Predictions of a model fitted to DFT for real and hypothetical materials (not simulated directly).

When ordered Fr2LiFeI1.5Cl4.5 [Pm, #6] is calculated with ML-r2SCAN+U+rVV10, the shear modulus is 6.6 GPa.
We ran ML-r2SCAN+rVV10 on Ba2 La1 S9 Ta3 [P-3m1, #164] and found that its shear modulus is 42.5 GPa.